{"compound": "Pnma SrGd2O4(001) on P42/mnm SnO2(110)", "method": "ML-r²SCAN+rVV10 with HSE06 band edges", "remark": "4f levels left out", "valence band discontinuity ΔE_v (positive if higher in SrGd2O4) [eV]": 1.31}
{"compound": "Y6Ni2Pd", "space_group": "Immm, No. 71", "system": "V_Pd (q = 0), Pd-rich regime", "method": "ML-r2SCAN", "formation energy [eV]": 2.49}